Estimates for ideal, clean interfaces

Fm-3m Cu(110) on Pnma Ni2Si(001) | ML-predicted r2SCAN+rVV10 | W_sep: 4.16 J/m2
pyrite-type PdAs2 (111) deposited on cubic BaF2 (111) | ML-predicted r2SCAN+rVV10 (remark: this method failed a lab check: work of separation) | W_sep: 0.64 J/m2